# Estimates from a network trained on simulations for possibly hypothetical materials

formula; space group; case; functional; EA [eV]
Sr3Zr2O7; I4/mmm; (321) surface, from the bulk band edges; ML-HSE06; 0.45